Values estimated by a neural network for real and hypothetical materials.

According to ML-GGA-PBEsol, a (011) slab of Ba2Rh2Ga intermetallic in Immm has a workfunction of 2.2 eV.